Surrogate-model predictions

Compound & Symmetry & Case & Theory & Result \\
\hline
diamond & - & first-neighbour pair formed by a single H interstitial and a single Cl atom replacing C & ML-estimated HSE06 & complex binding energy for total charge -1 2.53 eV \\
bixbyite In2O3 & Ia-3 & nearest-neighbour configuration of substitutional Nb on the In site and Cu at a site normally held by In & ML-estimated HSE06 & energy lowering upon pairing, Cu_In(-2) + Nb_In(+2) → Cu_In–Nb_In(0) 1.81 eV \\